Surrogate-model predictions

the AlB2-type ThNi₂ (10-11)/trigonal MgI₂ (0001) interface was studied in ML-r2SCAN+rVV10 (remark: this method failed a lab check: work of separation), where its interfacial work of separation equals 0.33 J/m^2.
the cubic AuZn (100)/hexagonal BN (0001) interface was studied in ML-r2SCAN+rVV10 (remark: this method failed a lab check: work of separation), where its interfacial work of separation equals 0.46 J/m^2.
Within ML-r2SCAN+rVV10, R-3m HgIn(01-12) on P-421m BaS3(001) (remark: this method failed a lab check: work of separation) is found to have an interfacial work of separation of 0.5 J/m^2.
Within ML-r2SCAN+rVV10, the tetragonal CoSn₂ (101)/rhombohedral RbSmSe₂ (10-11) interface (remark: this method failed a lab check: work of separation) is found to have an interfacial work of separation of 0.43 J/m^2.
Within ML-r2SCAN+rVV10, the tetragonal ZrAl₃ (001)/tetragonal Sn (100) interface is found to have an interfacial work of separation of 1.78 J/m^2.
Within ML-r2SCAN+rVV10, the trigonal GeO₂ (10-10)/palmierite-type Sr₃V₂O₈ (0001) interface is found to have an interfacial work of separation of 1.78 J/m^2.
Within ML-r2SCAN+rVV10, the rutile IrO₂ (110)/cubic TiN (100) interface is found to have an interfacial work of separation of 2.72 J/m^2.
a film of Cu₃Au (111) on Li₂SiO₃ (100) (lithium metasilicate structure) was studied in ML-r2SCAN+rVV10 (remark: this method failed a lab check: a work of adhesion's change between two substrates), where its interfacial work of separation equals 0.56 J/m^2.
Within ML-r2SCAN+rVV10, P-43m Cu3VS4(110) on C2221 BaNb2O6(010) is found to have an interfacial work of separation of 0.67 J/m^2.
P42/mnm Ti2N(110) on P63mc AlN(11-20) was studied in ML-r2SCAN+rVV10 (remark: this method failed a lab check: work of separation), where its interfacial work of separation equals 2.59 J/m^2.
Within ML-r2SCAN+rVV10, Pm-3m TiRe(100) on I-42m V3S(110) is found to have an interfacial work of separation of 6.3 J/m^2.
the rhombohedral RbLuO₂ (10-14)/monoclinic Cu₂GeS₃ (010) interface was studied in ML-r2SCAN+rVV10, where its interfacial work of separation equals 0.83 J/m^2.
the L12 CuAu₃ (100)/bcc Nb (110) interface was studied in ML-r2SCAN+rVV10, where its interfacial work of separation equals 4.16 J/m^2.
the antifluorite Ir₂P (111)/tetragonal Sn (110) interface was studied in ML-r2SCAN+rVV10, where its interfacial work of separation equals 2.5 J/m^2.
Within ML-r2SCAN+rVV10, the hexagonal MoC (11-20)/tetragonal BaAl₂Te₄ (100) interface (remark: this method failed a lab check: work of separation) is found to have an interfacial work of separation of 1.18 J/m^2.
Within ML-r2SCAN+rVV10, Pm-3m SrTl(100) on Fm-3m ThN(100) is found to have an interfacial work of separation of 1.39 J/m^2.
Within ML-r2SCAN+rVV10, the orthorhombic VB (010)/tetragonal W₅Si₃ (100) interface is found to have an interfacial work of separation of 3.62 J/m^2.
Within ML-r2SCAN+rVV10, P6/mmm LaGa2(10-11) on P63/mmc Mg(0001) is found to have an interfacial work of separation of 1.48 J/m^2.
Within ML-r2SCAN+rVV10, I-42d MgGeAs2(110) on P63/m Si3N4(11-20) is found to have an interfacial work of separation of 1.82 J/m^2.
Within ML-r2SCAN+rVV10, the tetragonal Pd₄S (110)/L12 VIr₃ (110) interface is found to have an interfacial work of separation of 4.81 J/m^2.
the tetragonal CuAu (110)/A15 Nb₃Te (100) interface was studied in ML-r2SCAN+rVV10, where its interfacial work of separation equals 3 J/m^2.
the fcc Au (100)/γ-Li₃PO₄ (101) interface was studied in ML-r2SCAN+rVV10 (remark: this method failed a lab check: work of separation), where its interfacial work of separation equals 0.53 J/m^2.
Within ML-r2SCAN+rVV10, the tetragonal Ba₂ZnN₂ (001)/cubic Ba₂MgWO₆ (100) interface is found to have an interfacial work of separation of 2.96 J/m^2.
the FeB-type ZrGe (001)/tetragonal HfO₂ (001) interface was studied in ML-r2SCAN+rVV10 (remark: this method failed a lab check: work of separation), where its interfacial work of separation equals 1.37 J/m^2.
Within ML-r2SCAN+rVV10, the hexagonal WC (10-10)/orthorhombic YGe (001) interface is found to have an interfacial work of separation of 2.73 J/m^2.
Within ML-r2SCAN+rVV10, the cubic CeO₂ (110)/tetragonal Cu₂ZnGeS₄ (110) interface is found to have an interfacial work of separation of 0.76 J/m^2.
I4/mmm Bi2O2Se(112) on I4/m Ga2Te5(100) was studied in ML-r2SCAN+rVV10, where its interfacial work of separation equals 0.37 J/m^2.
Pnma TiB(001) on P213 CoSi(110) was studied in ML-r2SCAN+rVV10, where its interfacial work of separation equals 4.27 J/m^2.
the stannite Cu₂CdGeTe₄ (001)/tetragonal TmOI (001) interface was studied in ML-r2SCAN+rVV10, where its interfacial work of separation equals 0.22 J/m^2.
P-6m2 MoP(10-11) on P6/mmm TiB2(10-12) was studied in ML-r2SCAN+rVV10, where its interfacial work of separation equals 4.04 J/m^2.
the bcc Cs (100)/tetragonal CdGeAs₂ (101) interface was studied in ML-r2SCAN+rVV10 (remark: this method failed a lab check: work of separation), where its interfacial work of separation equals 0.95 J/m^2.
Within ML-r2SCAN+rVV10, Pm-3m NiAl(110) on I-42d AgGaSe2(110) (remark: this method failed a lab check: work of separation) is found to have an interfacial work of separation of 1.2 J/m^2.